# Machine-learning estimates for possibly hypothetical materials (not first-principles results)

Calculations on AuSbTe₄ [C2/m] with ML-PBEsol+SOC yield an electron-phonon resistivity at 300 K of 30.8 micro-ohm cm. With ML-r2SCAN meta-GGA, we obtain for SrCaZn₃ [Cmcm] an electron-phonon resistivity at 300 K of 28.0 micro-ohm cm. Calculations on Ni₂RhSe₄ [Imma] with ML-GGA-PBEsol yield an electron-phonon resistivity at 300 K of 52 micro-ohm cm. Calculations on VNi₄Si [Cmmm] with ML-r2SCAN meta-GGA yield an electron-phonon resistivity at 300 K of 32.4 micro-ohm cm.